Values estimated by a neural network for real and hypothetical materials (not simulated directly).

We ran ML-HSE06 on amorphous Ge39Si12Te49 (remark: a learned potential made the glass) and found that its estimated band gap E_g excluding band-tail states is 1.35 eV. When amorphous Si74Sc26 oxide is calculated with ML-r2SCAN (remark: a learned potential made the glass), the estimated band gap including tail states is 4.37 eV.